ordered Si0.25Sn0.75 sample notes — ML-estimated formation enthalpy per atom should be 0.04 eV per atom.

Lu2Te3 sample notes — ML-estimated formation enthalpy per atom should be -1.46 eV per atom.

ClHO3 sample notes — ML-estimated formation enthalpy per atom should be -0.27 eV per atom.

HfSnO4 sample notes — ML-estimated formation enthalpy per atom should be -2.95 eV per atom.

Hf0.8C0.2N0.94 sample notes — ML-estimated formation enthalpy per atom should be -1.70 eV per atom.

Co3C0.92Ge0.08O0.396 sample notes — ML-estimated formation enthalpy per atom should be -0.09 eV per atom.

DySCl sample notes — ML-estimated formation enthalpy per atom should be -2.48 eV per atom.

Ho3Al11 sample notes — ML-estimated formation enthalpy per atom should be -0.41 eV per atom.